These calculated values have been blurred a little, so none is exact

Sc2O3 (Ia-3), interstitial S diffusion, bixbyite, charge -2 by approximate r2SCAN (remark: In r2SCAN a form with the displaced host atom further from the guest, or the host further rearranged, lies up to 1.1 eV below the lowest compact form) -> long-range migration barrier (in all three dimensions) 2.11 eV
rutile GeO2, Cl_O with a neighbouring V_O in charge state +3 by approximate HSE06 (remark: The guest and the vacancy have formal charges of one sign, so they may repel, and be kept together only by the definition) -> migration barrier (in all three dimensions) 1.88 eV
orthorhombic Si2N2O, Cr_int in the +2 charge state, unpaired electrons: 4 by approximate r2SCAN -> migration barrier (along [0 0 1]) 0.61 eV
WSe2 (P63/mmc), +1 state of interstitial Fe, bulk 2H, unpaired electrons: 3 by approximate r2SCAN -> migration enthalpy (within the (0 0 1) plane) 0.39 eV
Si3N4 (P63/m), +2 state of the interstitial Ti atom, β-phase, unpaired electrons: 2 by approximate HSE06 -> long-range migration barrier (along [0 0 1]) 0.92 eV
Al (Fm-3m), vacancy-mediated silver diffusion, fcc, on Al's site, paired with a vacancy of Al by approximate r2SCAN -> migration barrier (in all three dimensions) 0.83 eV
Si, W interstitial carrying total charge 0, diamond-cubic by approximate HSE06 (remark: At the highest saddle the closed shell isn't the lowest electronic state; If the spin changes on the way, to 2 unpaired electrons, the barrier in r2SCAN could be as low as 2.33 eV; If the spin changes on the way, to 2 unpaired electrons, the barrier in HSE06 could be as low as 2.27 eV; If the spin changes on the way, to 4 unpaired electrons, the barrier in r2SCAN in the smaller cell could be as low as 2.49 eV) -> migration enthalpy (in all three dimensions) 2.43 eV
β-Ga2O3, Co in interstitial configuration in charge state +3 by approximate r2SCAN (remark: r2SCAN's barrier changed by -0.31 eV from the smaller supercell to the larger, so it may not be converged in the cell's size; At the highest saddle the closed shell isn't the lowest electronic state; If the spin changes on the way, to 4 unpaired electrons, the barrier in r2SCAN in the smaller cell could be as low as 1.05 eV; In r2SCAN, in the smaller cell, this record's own spin lies at only 0.96 eV at the highest saddle of the path with 4 unpaired electrons; If the spin changes on the way, to 2 unpaired electrons, the barrier in r2SCAN could be as low as 0.83 eV; If the spin changes on the way, to 2 unpaired electrons, the barrier in HSE06 could be as low as 0.78 eV; In r2SCAN, in the smaller cell, this record's own spin lies at only 0.80 eV at the highest saddle of the path with 2 unpaired electrons) -> activation energy for migration (along [0 1 0]) 1.59 eV
W, In_W–V_W pair, bcc by approximate r2SCAN -> diffusion barrier (in all three dimensions) 2.44 eV
LiTaO3, Hf interstitial, q = +4, rhombohedral by approximate r2SCAN -> diffusion barrier (within the (0 0 1) plane) 4.37 eV
TiO2, -4 state of Si_Ti bound to a nearest-neighbour Ti vacancy, anatase by approximate r2SCAN -> rate-limiting migration barrier (along [1 0 0]) 2.01 eV
MoS2, As(i) in the +1 charge state, bulk 2H, unpaired electrons: 2 by approximate HSE06 (remark: r2SCAN's barrier changed by -0.21 eV from the smaller supercell to the larger, so it may not be converged in the cell's size; If the spin changes on the way, to 0 unpaired electrons, the barrier in r2SCAN could be as low as 0.26 eV; If the spin changes on the way, to 0 unpaired electrons, the barrier in HSE06 could be as low as 0.18 eV) -> migration barrier (within the (0 0 1) plane) 0.44 eV
rock-salt TaC, Si on Ta moving with a neighbouring V_Ta by approximate r2SCAN (remark: The lowest form has the vacancy as far from the guest as the definition allows, so they may repel, and be kept together only by the definition) -> migration barrier (in all three dimensions) 4.55 eV
HfSiO4 (I41/amd), fluorine migration by the vacancy mechanism, zircon-type, on O's site, paired with a vacancy of O, charge +1 by approximate r2SCAN -> migration enthalpy (in all three dimensions) 4.46 eV
ZnS (F-43m), vacancy-mediated sodium diffusion, zinc-blende, on Zn's site, paired with a vacancy of Zn, charge -3 by approximate r2SCAN (remark: The guest and the vacancy have formal charges of one sign, so they may repel, and be kept together only by the definition; In r2SCAN a form with the empty site further from the guest, or the host further rearranged, lies up to 0.3 eV below the lowest compact form; The r2SCAN search in 216 sites also met a path whose top is at only about 0.9 eV) -> hopping barrier for long-range diffusion (in all three dimensions) 1.55 eV
HfO2 (P21/c), Zr hopping via vacancies, monoclinic, on Hf's site, paired with a vacancy of Hf, charge -4 by approximate HSE06 -> rate-limiting migration barrier (along [0 0 1]) 2.9 eV